Output of a DFT surrogate

- Ba3Pd2O (Cmcm): ML-PBEsol G 15.9 GPa
- Sc2Ga3O6N (Pmma): ML-r2SCAN G 93 GPa
- ScVSiAu9 (R3m): ML-r2SCAN G 25.2 GPa
- Sc4Zr3WN8 (R-3m): ML-r2SCAN G 169 GPa